Estimates, from a fitted model

ML-estimated energy gap [eV]
Hg3Cs2Te4: 1.82
Zn0.64Mn0.36Ga2Se4: 2.41
CaSn2HgSeS4: 1.78
NbNa3Ge4: 0.84
GdH5C4SBr2O7: 4.06
Ir0.25Rh0.75S2: 0.73
AgTa3Te2O12: 3.65
Al0.28In0.04Ga0.68O0.06N0.94: 3.60
hexagonal Cd0.77Zn0.23S (P63mc): 2.64
RbTe2S6: 1.95
Sb2AuS4Cl: 1.65
Tm2YEuS6: 1.56
Gd2Be3CBr2Cl6: 3.94
monoclinic Ga8Cs2Se13 (P21/m): 2.64
Cs1.3Tl0.7TeI6: 1.50
TlYTe2: 1.03
Mo2SGe0.25Br1.75: 1.32
orthorhombic Li3P0.9As0.1O4 (Pnma): 7.50
Ge0.37TePb0.63: 0.45
Bi2SeI2S: 1.36
Y8Al2Mn2Se14S3: 1.89
SbP3Pb3O12: 4.02
Cl4Si0.99Ge0.01: 6.90
Cs0.2K0.8BiSe2: 0.92
Mg3Sb0.73Bi1.27: 0.17
hexagonal Ga0.1B0.9N (P63/mmc): 5.47
hexagonal Ta0.03W0.97Se2 (P63/mmc): 1.56
TbRbO2: 5.03
Na3SF: 4.23
Nd3GaSe6: 1.80
Fe0.94Pd0.06Si4P4: 1.26
ErKI3: 1.42